Properties predicted by machine learning for materials that may not exist:

compound; method; remark; valence band discontinuity ΔEv (positive if higher in the first layer) [eV]
Al₀.₅Ga₀.₅As₀.₀₆₂₅Sb₀.₉₃₇₅–Cd₀.₀₆₂₅Mg₀.₉₃₇₅S₀.₄₃₇₅Se₀.₅₆₂₅ heterointerface, (001) orientation, at the in-plane lattice constant of InAs; ML-HSE06 + SOC; this method failed a lab check; 2.20